Zn4Ag8B8Se5S15 in P1, absolute temperature 300 K; ML-r2SCAN meta-GGA; lattice component of thermal diffusivity 0.4 mm²/s
MgGa4Sn3Bi3Rh13 in P3m1; ML-r2SCAN meta-GGA; lightness (L*) 79
Mg7Al3InRuPt2 in P1; ML-r2SCAN meta-GGA; vF,rms 6.0 ×10⁵ m/s
Ti2TeS3 in P-3m1; ML-r2SCAN+rVV10; max. phononic bandgap width 3 cm^-1
CuRh2Te2 in Ibam; ML-r2SCAN meta-GGA; smallest eigenvalue of the unscreened plasma frequency tensor 2.7 eV
K2Li2ZrO4 in P321; ML-r2SCAN meta-GGA; mass density 3.3 g/cm³
ZnMn2F6 in P4_2/mnm; ML-r2SCAN+U and HSE06; band strength A of the most intense IR absorption 832 km/mol
Cs3La3SnSe8 in R-3m; ML-r2SCAN+rVV10; cohesive energy 4.4 eV atom⁻¹
MgLu4AlN2 in P-6m2; ML-r2SCAN meta-GGA; Im ε_inter at ħω = 1 eV 25
FrRbNa2Ti2O6 in Cm; ML-r2SCAN meta-GGA; hole Fröhlich coupling constant 8
Mg2InSbN4 in Pmn2_1, Ge dopant on a N site (Ge_N); ML-HSE06 hybrid DFT (remark: further charges may be stable); donor level (+1/0) below Ec 0.8 eV
ZrTa4Mn6 in Cmmm; ML-r2SCAN meta-GGA; reflectance at 550 nm 55 %
Sr5Sn5Pd2Pt3 in R-3m; ML-DFT (PBEsol); net magnetic moment μ 0.00 Bohr magnetons per atom
FeMgInAu in Pmmm; ML-r2SCAN meta-GGA; spin-orbit-corrected cohesive energy E_coh 3.2 eV atom⁻¹
LaNi2Al in R-3m; ML-r2SCAN meta-GGA; smallest eigenvalue of the unscreened plasma frequency tensor 3.7 eV
BiSbSe in C2/m; ML-r2SCAN+rVV10; solar-weighted absorptance of an optically thick sample 48 %
ZnIn2O4 in P4_122; ML-r2SCAN meta-GGA; CB1–CB2 separation 3.1 eV
LaNi4Si8 in I4/mmm; ML-r2SCAN meta-GGA; interband ε2 averaged over 800–2500 nm 37
ScHf3Ir12 in P4/mmm; ML-r2SCAN meta-GGA; bare Drude plasma energy 5.7 eV
Mn2GaCrO6 in P1; ML-r2SCAN+U; Young's modulus (Y) 223 GPa
Nb15Ru in Pm-3m; ML-r2SCAN meta-GGA; total DOS at the Fermi energy 1.2 per eV per atom
Ba6Mn6O16F in Cm; ML-r2SCAN+U shifted to the HSE06 gap; threshold energy for direct absorption of 10 per micrometer 3.5 eV
C12H20ClN5 in P-1; ML-r2SCAN+rVV10 shifted to the HSE06 gap; direct absorption coefficient at 589 nm 0 per μm
Sr2Sb in P4/nmm; ML-r2SCAN+rVV10; Im ε_inter at ħω = 1.25 eV 4.2